Estimates, from a fitted model

For each compound: ML-estimated bandgap [eV]; ML-estimated shear modulus [GPa]; ML-estimated volume modulus [GPa]; ML-estimated heat conductivity [W/(m K)]; ML-estimated Debye temperature [K]
In1.51Cu0.49Se2.01: 1.03, 18.2, 45.6, 2.76, 205
Er2Ca3Cs3Cl15: 6.76, 9.5, 19.4, 0.83, 184
Rb1.6Cs0.4AgBiBr6: 2.15, 8.0, 21.7, 0.307, 136
NbBa2Rb3N4: 2.01, 15.0, 38.1, 1.12, 194
LuPH4SnO7: 4.33, 23.0, 44.9, 1.10, 310
Sr6Ge6H12O24: 5.37, 34.3, 67, 2.35, 407
Cu0.01Cd0.99Cl2: 5.74, 10.6, 23.6, 1.99, 183
GaH9N3Cl3: 5.61, 9.7, 18.2, 1.64, 300
K6BeTe4: 2.74, 8.1, 17.1, 0.89, 159
Ho3Rb3SiTe8: 1.53, 12.9, 21.3, 0.61, 147
Cu2Ba3O5: 1.31, 46.2, 93, 1.93, 339
SnCu2Tl2Te4: 0.52, 13.6, 27.7, 0.65, 148
Al0.9In0.1N: 4.96, 115, 193, 18.9, 820
NaHoHf2O6: 5.50, 89, 159, 2.32, 454
WFe6O12: 2.01, 72, 199, 5.3, 513
Cs4Cd2Sb2Se7: 2.20, 7.8, 15.5, 0.470, 127